# Neural-network predictions for known or invented materials

crystal & symmetry & case & theory & remark & result \\
\hline
CaSr2TeO6 & P31m & point defect I_Te, Δμ at the growth limit of lowest defect ΔHf & ML-r²SCAN with HSE06 band edges & further charges may be stable & ΔHf (EF = E_VBM + Eg/2) 0.16 eV \\
SrGaAlS4 & P4/nbm & interstitial Na, in the growth that favours it most & ML-r²SCAN with HSE06 band edges & further charges may be stable & ΔHf (EF = E_VBM + Eg/2) 0.37 eV \\
GeHgS2 & Pmc21 & interstitial Ge, in the growth that favours it most & ML-r²SCAN with HSE06 band edges & further charges may be stable & ΔHf (EF = E_VBM + Eg/2) 1.28 eV \\
ordered In0.25Ga0.75Sb & P-43m & point defect V_Ga, Δμ at the growth limit of lowest defect ΔHf & ML-r²SCAN+rVV10 with HSE06 band edges & further charges may be stable & ΔHf (EF = E_VBM + Eg/2) 1.83 eV \\
Ta2Te2O11 & P-1 & point defect V_Te, Δμ at the growth limit of lowest defect ΔHf & ML-r²SCAN with HSE06 band edges & further charges may be stable & ΔHf (EF = E_VBM + Eg/2) 7.58 eV \\
Sr2TiO4 (strontium orthotitanate) & P21/c & point defect F_O, Δμ at the growth limit of lowest defect ΔHf & ML-r²SCAN with HSE06 band edges & further charges may be stable & ΔHf (EF = E_VBM + Eg/2) -0.40 eV \\
MnCd3S4 & I-42m & point defect P_S & an ML model of the study of a defect (r²SCAN, against HSE06's band edges) & further charges may be stable & formation energy of the defect with the Fermi level at mid-gap, under growth conditions that favour it 1.33 eV \\
Ca5BaTe6 & C2/m & point defect H_i, Δμ at the growth limit of lowest defect ΔHf & ML-r²SCAN+rVV10 with HSE06 band edges & further charges may be stable & ΔHf (EF = E_VBM + Eg/2) 2.01 eV \\
Mn3MgGe3S2O12 & P-1 & point defect Rh_Mg & an ML model of the study of a defect (r²SCAN+rVV10, against HSE06's band edges) & further charges may be stable & formation energy of the defect with the Fermi level at mid-gap, under growth conditions that favour it 1.43 eV \\
Lu6Ge4O17 & P2/c & point defect H_i, Δμ at the growth limit of lowest defect ΔHf & ML-r²SCAN with HSE06 band edges & further charges may be stable & ΔHf (EF = E_VBM + Eg/2) 0.52 eV \\
Ga2O3 & C2/m & Zn on Ga's site, in the growth that favours it most & ML-r²SCAN with HSE06 band edges & further charges may be stable & ΔHf (EF = E_VBM + Eg/2) 1.42 eV \\
SnBeNa2Te4 & I-42m & point defect Li_i, Δμ at the growth limit of lowest defect ΔHf & ML-r²SCAN with HSE06 band edges & further charges may be stable & ΔHf (EF = E_VBM + Eg/2) 0.48 eV \\
ordered Mg0.25Cd0.75Te & P-43m & point defect C_Mg, Δμ at the growth limit of lowest defect ΔHf & ML-r²SCAN+rVV10 with HSE06 band edges & further charges may be stable & ΔHf (EF = E_VBM + Eg/2) 3.88 eV \\
Sc4C3 & I-43d & point defect Ni_Sc, Δμ at the growth limit of lowest defect ΔHf & ML-r²SCAN with HSE06 band edges & further charges may be stable & ΔHf (EF = E_VBM + Eg/2) 2.12 eV \\
B2SbP & R3m & Sb vacancy, in the growth that favours it most & ML-r²SCAN+rVV10 with HSE06 band edges & further charges may be stable & ΔHf (EF = E_VBM + Eg/2) 3.47 eV \\
MgGeAsP & I212121 & C on As's site, in the growth that favours it most & ML-r²SCAN with HSE06 band edges & further charges may be stable & ΔHf (EF = E_VBM + Eg/2) 2.43 eV \\